Estimates, from a fitted model

Each compound, then its ML-estimated characteristic Debye temperature [kelvins]
Nb₇Fe₃N₈, 543
Mn₂Pd₄Pt, 285
Zr₂Pt, 204
ZrZnNi₂N₂, 425
CaCu₃Ru₄Se₁₂, 258
BaSr2Li2Fe2As4, 265
EuAsS, 254
YGa₃, 278
Bi2Ge, 147
YbIn₂S₃, 219
KTeIn, 158
ZnSe₀.₈O₀.₂, 284
BaFe₂S₂.₅₅O₀.₄₅, 255
TeNi₇, 349
Hf₇Ge₃, 316
Ni₆W₆Ge (Fd3̄m), 386
Pr₂Si₅Pd₃, 370
LaOsGe, 235
Fe₀.₄₇Ni₀.₅₃ (Fm3̄m), 429
CaTl2, 164
Ag(CuSe)₂ (I4/mmm), 194
Pr₂Rh₂Ge, 215
Co₁.₆₆Mn₀.₃₄B, 577
Y₃Pt₄, 223
Sr₂Co₂Ni(SeO)₂ (I4/mmm), 242
Gd0.92Y0.08PtMg, 212
Os₀.₆₈Ru₀.₃₂, 493
CoBi, 244
YCd₂F₇, 332
MnSbSe, 220
ZrV₆Sn₆, 403
Co₁.₂₅Si₀.₂Ge₀.₈, 418